ML-r2SCAN+rVV10 and PBEsol+U gives Zn$_4$SnTe$_5$ (#58) a highest infrared-active longitudinal optical mode frequency of 207 1/cm. ML-r2SCAN and HSE06 gives TbPr$_2$H$_9$O$_9$ (#166) a highest infrared-active longitudinal optical mode frequency of 3768 1/cm. ML-r²SCAN predicts that CuTcO3 (Cc) has a highest infrared-active longitudinal optical mode frequency of 758 1/cm. ML-r2SCAN+rVV10 and HSE06 gives PtC$_6$O$_2$N$_6$H$_8$ (#12) a highest infrared-active longitudinal optical mode frequency of 3615 1/cm. ML-r2SCAN+rVV10 and r2SCAN predicts that CdC$_2$O$_2$N$_2$H$_6$Br$_2$ (#2) has a highest infrared-active longitudinal optical mode frequency of 3722 1/cm. ML-r²SCAN gives CaPdWO$_6$ (#163) a highest infrared-active longitudinal optical mode frequency of 743 1/cm. ML-r²SCAN gives hexagonal UNp2Pr3Cl3O11 (P6_3/m) a highest infrared-active longitudinal optical mode frequency of 719 1/cm. ML-r²SCAN gives MgZr(BiO3)2 (R-3) a highest infrared-active longitudinal optical mode frequency of 648 1/cm. ML-r²SCAN gives Cs2LiAsO4 (Cmc21) a highest infrared-active longitudinal optical mode frequency of 857 1/cm. ML-r²SCAN predicts that RaCaTi$_2$O$_6$ (#85) has a highest infrared-active longitudinal optical mode frequency of 822 1/cm. ML-r2SCAN and r2SCAN+rVV10 gives C$_{13}$H$_9$N$_3$O$_6$S$_4$ (#2) a highest infrared-active longitudinal optical mode frequency of 3249 1/cm. ML-r²SCAN gives K$_2$Ta$_4$O$_{11}$ (#2) a highest infrared-active longitudinal optical mode frequency of 940 1/cm. ML-r2SCAN and r2SCAN+rVV10 predicts that Cs2ZnI4 (P21/m) has a highest infrared-active longitudinal optical mode frequency of 197 1/cm. ML-r2SCAN+rVV10 and r2SCAN predicts that ZnSe$_5$ (#5) has a highest infrared-active longitudinal optical mode frequency of 271 1/cm. ML-r2SCAN and HSE06 predicts that BaCaCuO$_3$ (#12) has a highest infrared-active longitudinal optical mode frequency of 607 1/cm. ML-r2SCAN and r2SCAN+rVV10 gives monoclinic CsAuBr4 (#14) a highest infrared-active longitudinal optical mode frequency of 255 1/cm. ML-r2SCAN+U and HSE06 gives ZnGaCrF$_6$ (#5) a highest infrared-active longitudinal optical mode frequency of 586 1/cm. ML-r²SCAN predicts that LaGaOS$_2$ (#57) has a highest infrared-active longitudinal optical mode frequency of 659 1/cm. ML-r²SCAN predicts that Li$_2$SnTeO$_6$ (#34) has a highest infrared-active longitudinal optical mode frequency of 819 1/cm. ML-r2SCAN+U and HSE06 gives MgV(LaO$_3$)$_2$ (#1) a highest infrared-active longitudinal optical mode frequency of 750 1/cm. ML-r²SCAN gives Hf2ZrIn3F21 (R3) a highest infrared-active longitudinal optical mode frequency of 665 1/cm. ML-r2SCAN and r2SCAN+rVV10 gives Bi$_2$Se$_2$S (#160) a highest infrared-active longitudinal optical mode frequency of 241 1/cm. ML-r2SCAN+rVV10 and r2SCAN gives K$_2$TeF$_6$ (#87) a highest infrared-active longitudinal optical mode frequency of 506 1/cm. ML-r²SCAN gives Li3NdAs2 (P21212) a highest infrared-active longitudinal optical mode frequency of 416 1/cm.